Output of a DFT surrogate for materials that may not exist (not calculations).

ML-r²SCAN+rVV10 run on film of tetragonal Nb4O5 (201) on cubic PbS (100), coincidence cell 3 (remark: this method failed a lab check) finished: interface separation energy = 1.4 J/m²
ML-DFT-r2SCAN run on Ca21Cu4O15 [Pmna] finished: estimated E_gap = 0.0 eV
ML-DFT-r2SCAN run on Ir [Fm-3m], dilute Sc dopant finished: heat of solution with respect to the pure elemental solute = -2.4 eV
ML-r²SCAN+rVV10 run on Fr6SnBr8 [R-3] finished: electron effective mass = 1.8 m_e
ML-DFT-r2SCAN run on SrGa11 [I41/amd] finished: bulk modulus B = 60 GPa
ML-DFT-r2SCAN run on Ba2MgNi6Ag9 [P1] finished: bulk modulus B = 82 GPa
ML-r²SCAN+rVV10 run on Zr3Nb2Ga2Mo2O21 [P-4m2] finished: heat of formation = -2.7 eV/atom
ML-r²SCAN with HSE06's shift run on a-Si–Zr–W–O (21.5 at.% Si, 6.7 at.% Zr, 3.8 at.% W and 67.9 at.% O) (remark: a learned potential made the glass; this method failed a lab check) finished: estimated Tauc band gap = 4.8 eV
ML-r²SCAN+D4 run on SbB15S16 [Cm] finished: shear modulus of elasticity = 35 GPa
ML-r²SCAN+rVV10 run on amorphous Cr94Ge6 oxide (remark: a learned potential made the glass) finished: E = 42 GPa
ML-DFT-r2SCAN run on amorphous La50Si32Ta18 oxynitride with 11% N (remark: a learned potential made the glass) finished: per-atom formation energy = -3.2 eV/atom
ML-DFT-r2SCAN run on Ti3N (11-22) [P63/mmc] finished: work function = 3.8 eV